| Formula | Space group | Theory | ion-clamped dielectric constant |
|---|---|---|---|
| Li₂CO₃ | C2/c | ML-hybrid DFT (HSE06) | 2.28 |
| Re3SrO4F6 | R-3m | ML-hybrid DFT (HSE06) | 4.03 |